# Properties predicted by machine learning for materials that may not exist (not calculations)

compound	functional	remark	W<sub>sep</sub> (unrelaxed) [J m⁻²]
largely disordered AgOs/a-HfO<sub>2</sub> interface, with 2 O/nm² at the interface	ML-r2SCAN	a learned potential made the glass	1.98